Within ML-r²SCANh, neutral V_O in triclinic C24H26N6O4 (P-1, no. 2) (O-rich) is found to have a ΔE_f of 2.44 eV. A neutral O vacancy in CsNpPuO6 (C2/m) (O-rich) was studied in ML-PBE0, where its ΔE_f equals 2.55 eV. Within ML-DFT (r2SCAN), neutral V_B in orthorhombic Mn2B (Pbcn, no. 60) (B-rich) is found to have a ΔE_f of 1.84 eV. Neutral V_Rh in orthorhombic TiRh (Cmcm, no. 63) (Rh-rich) was studied in ML-DFT (r2SCAN), where its ΔE_f equals 2.73 eV.